Machine-learning estimates, not calculations

At the ML-r2SCAN+rVV10 level, a film of Al(001) on V-terminated V3Si(001) (remark: this method has passed no lab check, and failed one on pairs that react) shows a work of separation of 3.6 J/m².
According to ML-r2SCAN+rVV10, a Fm-3m HoTe(100)/Fd-3m Fe3O4(100) junction has a work of separation of 2.1 J/m².
At the ML-r2SCAN+rVV10 level, an Im-3m V(110)/P4/nmm WO3(001) junction (remark: this method failed a lab check: work of separation) shows a work of separation of 2.3 J/m².
According to ML-r2SCAN+rVV10, R-3m PtCoO2(0001) on C2/m Ca3V2O8(201) (remark: this method failed a lab check: work of separation) has a work of separation of 2.2 J/m².